Approximate values from a learned model for known or invented materials (not simulated directly).

According to ML-r2SCAN meta-GGA, CuMg2CoN2 (Pmmm) has an interband contribution to ε$_{2}$ at 1.25 eV of 8.5.

According to ML-r2SCAN+rVV10, SbP$_{3}$ (Cm) has a F$_{vib}$(100 K) of 39.0 meV/atom.

At the ML-r2SCAN meta-GGA level, Zn$_{4}$Au$_{4}$Cu (I4/mmm) shows a product of resistivity and electron mean free path along the most favourable axis of 8.8 ×10⁻¹⁶ Ω m².

At the ML-r2SCAN+rVV10 and r2SCAN level, Ag2ScInS4 (I-4) shows a polaron effective mass m$_{p}$* (holes) of 2.46 m_e.